ML-r2SCAN+rVV10 and r2SCAN predicts that SrSb (P2) has an electron polaron mass of 0.307 m0. ML-r2SCAN+rVV10 and r2SCAN predicts that SiP2Se6 (R3) has an electron polaron mass of 0.231 m0. ML-r²SCAN predicts that CaGe2B2O8 (Pnma) has an electron polaron mass of 0.84 m0. ML-r²SCAN gives Ca6GaN5 (P6_3/mcm) an electron polaron mass of 0.43 m0. ML-r²SCAN predicts that Sr4Ca3Ni2Mo3O18 (P-1) has an electron polaron mass of 6.3 m0. ML-r2SCAN+rVV10 and r2SCAN gives AgGaSe2 (I-42d) an electron polaron mass of 0.096 m0. ML-r²SCAN predicts that YAgTe5W6S25 (P-31m) has an electron polaron mass of 1.24 m0. ML-r²SCAN gives CoRhSb6 (C2/m) an electron polaron mass of 0.174 m0. ML-r²SCAN gives NaSc3Ag2Se3S3 (I-4m2) an electron polaron mass of 1.13 m0. ML-r²SCAN gives Cu2SiSe3 (Cc) an electron polaron mass of 0.115 m0. ML-r2SCAN+rVV10 and r2SCAN predicts that Sr(BF4)2 (P-3m1) has an electron polaron mass of 2.16 m0. ML-r2SCAN+rVV10 and r2SCAN predicts that Na3Cu3Sb2 (R-3m) has an electron polaron mass of 0.235 m0. ML-r²SCAN gives CuHg2BTe4 (I-4) an electron polaron mass of 0.057 m0. ML-r²SCAN gives Ca2ZnSnO5 (P-1) an electron polaron mass of 0.54 m0. ML-r²SCAN gives Ba3ZnTa2O9 (P-3m1) an electron polaron mass of 1.70 m0. ML-r²SCAN predicts that PdHf2O6 (Pca21) has an electron polaron mass of 3.32 m0. ML-r²SCAN predicts that LiCdO3 (Pnma) has an electron polaron mass of 4.3 m0. ML-r2SCAN+rVV10 and r2SCAN gives BaGeAs2 (P-62m) an electron polaron mass of 0.397 m0. ML-r²SCAN predicts that AgMg2SmS4 (I-42m) has an electron polaron mass of 0.78 m0. ML-r²SCAN gives B (Cmcm) an electron polaron mass of 0.42 m0. ML-r²SCAN gives Ca5ZnN4 (P-1) an electron polaron mass of 0.43 m0. ML-r²SCAN predicts that Ge3Sb4S12 (I-43d) has an electron polaron mass of 1.62 m0. ML-r²SCAN predicts that Ca6Y2Al2B2O15 (Pnn2) has an electron polaron mass of 0.99 m0. ML-r²SCAN predicts that AgGaP2O7 (P2_1/c) has an electron polaron mass of 0.84 m0.